These calculated values have been blurred a little, so none is exact

Calculations on the germanium-silicon pair (Ge(Al)–Si(Al)) in α-aluminum(III) oxide with approximate hybrid DFT (HSE06) yield a binding energy of the complex (energy cost of separating the pair) for (Ge(Al)–Si(Al))⁺² from Ge(Al)⁺¹ + Si(Al)⁺¹ of -0.53 eV.
With approximate hybrid DFT (HSE06), we obtain for B on C's site next to Mg on Si's site in 4H-SiC (space group P63mc) (remark: B_C–Mg_Si can rearrange into a lower defect) a binding energy of the complex (energy cost of separating the pair) for neutral defects of 1.77 eV.
Calculations on the beryllium-sulfur pair (Be(C)–S(C)) in carbon (C) (space group Fd3̄m) with approximate hybrid DFT (HSE06) yield a binding energy of the complex (energy cost of separating the pair) for neutral defects of 8.75 eV.
With approximate hybrid DFT (HSE06), we obtain for the nitrogen-nitrogen pair (N(O)–N(O)) in m-zirconium(IV) oxide (remark: N_O–N_O(+6) may not be converged) a binding energy of the complex (energy cost of separating the pair) for (N(O)–N(O))⁺⁶ from N(O)⁺² + N(O)⁺⁴ of 1.38 eV.